## 4H-SiC covered by Sc0.7Hf0.3O1.41N0.16
ML-r2SCAN with hybrid band edges results
remark: a learned potential made the glass; this method failed a lab check
conduction band offset (barrier for electrons): 0.47 eV

## amorphous La1O0.91N0.39 on GaN
ML-r2SCAN with hybrid band edges results
remark: a learned potential made the glass; this method failed a lab check
conduction band offset (barrier for electrons): 0.48 eV

## InGaAs2 covered by TaO2.14N0.24
ML-r2SCAN with hybrid band edges, after melting in r2SCAN results
remark: this method failed a lab check
conduction band offset (barrier for electrons): 1.84 eV

## monolayer WS2 covered by Ho0.7Al0.3O1.09N0.27
ML-r2SCAN with hybrid band edges results
remark: a learned potential made the glass; this method failed a lab check; 4f levels left out
conduction band offset (barrier for electrons): 2.65 eV

## amorphous Dy0.8In0.2O1.5 on 4H-SiC
ML-r2SCAN with hybrid band edges results
remark: a learned potential made the glass; this method failed a lab check; 4f levels left out
conduction band offset (barrier for electrons): -0.80 eV

## GaN covered by In0.8Sc0.2O1.5
ML-r2SCAN with hybrid band edges results
remark: a learned potential made the glass; this method failed a lab check
conduction band offset (barrier for electrons): -1.20 eV

## amorphous Nd0.6Al0.4O1.5 on GaN
ML-r2SCAN with hybrid band edges results
remark: a learned potential made the glass; this method failed a lab check; 4f levels left out
conduction band offset (barrier for electrons): 1.82 eV

## InP covered by La0.8B0.2O1.5
ML-r2SCAN with hybrid band edges results
remark: a learned potential made the glass; this method failed a lab check
conduction band offset (barrier for electrons): 2.78 eV

## 3C-SiC covered by Si2Ta2O9
ML-r2SCAN with hybrid band edges results
remark: a learned potential made the glass; this method failed a lab check
conduction band offset (barrier for electrons): 1.85 eV

## monolayer MoS2 covered by La0.6Hf0.4O1.7
ML-r2SCAN with hybrid band edges results
remark: a learned potential made the glass; this method failed a lab check
conduction band offset (barrier for electrons): 3.55 eV

## amorphous Hf0.6Ba0.4O0.97N0.42 on InP
ML-r2SCAN with hybrid band edges results
remark: a learned potential made the glass; this method failed a lab check
conduction band offset (barrier for electrons): 2.04 eV

## Ga2AsSb covered by In0.8Sc0.2O1.5
ML-r2SCAN with hybrid band edges results
remark: a learned potential made the glass; this method failed a lab check
conduction band offset (barrier for electrons): -0.35 eV

## amorphous Ge0.7Hf0.3O1.71N0.19 on monolayer WS2
ML-r2SCAN with hybrid band edges results
remark: a learned potential made the glass; this method failed a lab check
conduction band offset (barrier for electrons): 0.67 eV

## amorphous Mg0.7Zr0.3O1.3 on 4H-SiC
ML-r2SCAN with hybrid band edges results
remark: a learned potential made the glass; this method failed a lab check
conduction band offset (barrier for electrons): 0.36 eV

## GaP covered by Ta0.7Y0.3O2.2
ML-r2SCAN with hybrid band edges results
remark: a learned potential made the glass; this method failed a lab check
conduction band offset (barrier for electrons): 0.91 eV

## monolayer WSe2 covered by Zr0.8Ho0.2O1.9
ML-r2SCAN with hybrid band edges results
remark: a learned potential made the glass; this method failed a lab check; 4f levels left out
conduction band offset (barrier for electrons): 1.45 eV